Machine-learning estimates, not calculations

- monoclinic Nb<sub>2</sub>Se (100) on monoclinic MgV<sub>2</sub>O<sub>6</sub> (10-1): ML-r²SCAN+rVV10 (remark: this method failed a lab check: work of separation) interfacial work of separation 2.3 J/m2
- Pm-3m PdCu3(100) on Pnma BaBr2(100): ML-r²SCAN+rVV10 (remark: this method failed a lab check: work of separation) interfacial work of separation 0.6 J/m2
- half-Heusler YPtSb (110) on monoclinic TiS<sub>3</sub> (10-1): ML-r²SCAN+rVV10 interfacial work of separation 1.2 J/m2
- cubic HfRu (100) on hexagonal Mg (10-10): ML-r²SCAN+rVV10 interfacial work of separation 3.7 J/m2
- CrB-type NiB (010) on CsCl-type HoHg (100): ML-r²SCAN+rVV10 interfacial work of separation 3.1 J/m2
- cubic Mo<sub>3</sub>Si (100) on tetragonal SnO<sub>2</sub> (100): ML-r²SCAN+rVV10 (remark: this method failed a lab check: work of separation) interfacial work of separation 2.5 J/m2
- C49-structured HfSi<sub>2</sub> (111) with a NiAl (110) overlayer: ML-r²SCAN+rVV10 (remark: this method has passed no lab check, and failed one on pairs that react) interfacial work of separation 2.6 J/m2
- C15 ScNi<sub>2</sub> (111) on cubic ScPd<sub>3</sub> (111): ML-r²SCAN+rVV10 interfacial work of separation 3.8 J/m2
- tetragonal TiSb<sub>2</sub> (112) on monoclinic TaTe<sub>2</sub> (20-1): ML-r²SCAN+rVV10 interfacial work of separation 0.6 J/m2
- V-terminated A15-structured V<sub>3</sub>Si (111) with a Ru (0001) overlayer: ML-r²SCAN+rVV10 (remark: this method has passed no lab check, and failed one on pairs that react) interfacial work of separation 5.2 J/m2
- body-centered tetragonal In (001) on cubic Ca<sub>3</sub>BiN (110): ML-r²SCAN+rVV10 (remark: this method failed a lab check: work of separation) interfacial work of separation 1.1 J/m2
- P4/mmm TaRu(110) on Pm-3m ZrRh3(110): ML-r²SCAN+rVV10 interfacial work of separation 5.6 J/m2